# Approximate values from a learned model for possibly hypothetical materials (not calculations)

With ML-r²SCAN, we obtain for SrRhAs<sub>2</sub> in Imm2 a vibrational free energy (298 K) of -34 meV/atom. With ML-r²SCAN, we obtain for TiMoC<sub>2</sub> in I4<sub>1</sub>/amd a vibrational free energy (298 K) of 56 meV/atom.